Surrogate-model predictions

| crystal | space group | case | method | remark | result |
|---|---|---|---|---|---|
| zinc-blende Si$_{0.5}$Ge$_{0.5}$ | F$\bar{4}$3m, #216 | Lu–P defect pair (Lu$_{Ge}$–P$_{Ge}$), chemically ordered alloy | surrogate HSE06 | shallow levels aren't counted | (0/+1) CTL above the VBM 0.03 eV |
| c-Si | - | Ba–S defect pair (Ba$_{Si}$–S$_{Si}$) | ML-predicted HSE06 | shallow levels aren't counted | (0/+1) CTL above the VBM 0.46 eV |
| cubic GaAs | - | Zr–C defect pair (Zr$_{Ga}$–C$_{i}$) | surrogate HSE06 | - | binding energy of the complex (Zr$_{Ga}^{+1}$ + C$_{i}^{-1}$ + e⁻ -> (Zr$_{Ga}$-C$_{i}$)$^{-1}$, positive means attraction) 0.89 eV |
| monoclinic HfO2 | P21/c | As on Hf's site next to Mg on Hf's site | ML-predicted HSE06 | - | binding energy of the complex (Fermi level at the host's own trapped hole's level, positive means attraction) 0.16 eV |
| wurtzite GaN | P6$_{3}$mc, #186 | Re–vacancy defect pair (Re$_{Ga}$–V$_{Ga}$) | estimated HSE06 | shallow levels aren't counted | (+1/+2) CTL above the VBM 0.52 eV |
| ZrO$_{2}$ | P4$_{2}$/nmc, #137 | Fe diffusing interstitially, tetragonal, q = +4 | ML-r2SCAN | - | migration barrier 2.26 eV |
| GeO$_{2}$ | P4$_{2}$/mnm, #136 | vacancy-mediated Lu diffusion on the Ge sublattice, rutile, q = -5 | ML-r2SCAN | - | migration barrier 2.68 eV |
| 2H-MoS2 | P63/mmc | Al on Mo's site next to Ga on Mo's site | ML-estimated HSE06 | shallow levels aren't counted | (−3/−2) CTL above the VBM 0.95 eV |
| SiC | F$\bar{4}$3m, #216 | vacancy-mediated Nb diffusion on the Si sublattice, 3C, q = +3 | ML-predicted r2SCAN | - | migration barrier 5.77 eV |
| h-BN | - | Be–Cu defect pair (Be$_{B}$–Cu$_{i}$) | ML-predicted HSE06 | - | binding energy of the complex (Be$_{B}^{-1}$ + Cu$_{i}^{+1}$ -> (Be$_{B}$-Cu$_{i}$)$^{0}$, positive means attraction) 1.8 eV |
| anatase (TiO$_{2}$) | - | C–Mn defect pair (C$_{Ti}$–Mn$_{Ti}$) | estimated HSE06 | shallow levels aren't counted | (−1/0) CTL above the VBM 2.31 eV |
| diamond-cubic Ge | Fd$\bar{3}$m, #227 | Te–Te defect pair (Te$_{Ge}$–Te$_{Ge}$) | estimated HSE06 | - | binding energy of the complex (Te$_{Ge}^{+2}$ + Te$_{Ge}^{+2}$ + 2 e⁻ -> (Te$_{Ge}$-Te$_{Ge}$)$^{+2}$, positive means attraction) -0.13 eV |
| β-Si$_{3}$N$_{4}$ | - | Ga–Li defect pair (Ga$_{Si}$–Li$_{i}$) | surrogate HSE06 | - | binding energy of the complex (Ga$_{Si}^{-1}$ + Li$_{i}^{-1}$ -> (Ga$_{Si}$-Li$_{i}$)$^{-2}$, positive means attraction) -0.13 eV |
| zinc-blende ZnSe | - | Be–S defect pair (Be$_{Zn}$–S$_{Se}$) | estimated HSE06 | - | binding energy of the complex (neutral pair from neutral constituents, positive means attraction) 0.06 eV |
| cubic In$_{2}$O$_{3}$ | - | La–Y defect pair (La$_{In}$–Y$_{In}$) | surrogate HSE06 | shallow levels aren't counted | (0/+1) CTL above the VBM 0.41 eV |
| InGaZnO4 | P2/m | Zn on Ga's site next to interstitial N, an ordered alloy | estimated HSE06 | - | binding energy of the complex (Zn$_{Ga}^{0}$ + N$_{i}^{+2}$ -> (Zn$_{Ga}$-N$_{i}$)$^{+2}$, positive means attraction) 1.37 eV |
| ceria (CeO2) | Fm-3m | Li on Ce's site next to Na on Ce's site | estimated HSE06 | - | binding energy of the complex (Fermi level in the middle of the gap, positive means attraction) -0.12 eV |
| α-quartz SiO2 | P3221 | interstitial Li next to interstitial Li | ML-predicted HSE06 | - | binding energy of the complex (Li$_{i}^{-1}$ + Li$_{i}^{+1}$ -> (Li$_{i}$-Li$_{i}$)$^{0}$, positive means attraction) 2.42 eV |
| alpha-Al$_{2}$O$_{3}$ | R$\bar{3}$c, #167 | Fe–Li defect pair (Fe$_{Al}$–Li$_{i}$) | surrogate HSE06 | - | binding energy of the complex (Fermi level at the valence band maximum, positive means attraction) -0.79 eV |
| MgO | Fm-3m | C on O's site next to F on O's site | surrogate HSE06 | shallow levels aren't counted | (0/+1) CTL below the CBM 3.56 eV |
| InGaAs2 | P-4m2 | Li migration by the interstitial mechanism, ordered zinc-blende, charge +1 | ML-r2SCAN | - | migration barrier 0.48 eV |
| beta-Ga$_{2}$O$_{3}$ | C2/m, #12 | As–Nb defect pair (As$_{Ga}$–Nb$_{Ga}$) | surrogate HSE06 | shallow levels aren't counted | (+1/+2) CTL above the VBM 2.86 eV |
| bixbyite Y$_{2}$O$_{3}$ | - | O–Te defect pair (O$_{Y}$–Te$_{O}$) | estimated HSE06 | shallow levels aren't counted | (0/+1) CTL above the VBM 2.68 eV |
| cubic BAs | F$\bar{4}$3m, #216 | Fe–Mg defect pair (Fe$_{B}$–Mg$_{B}$) | ML-predicted HSE06 | - | binding energy of the complex (neutral pair from neutral constituents, positive means attraction) 1.86 eV |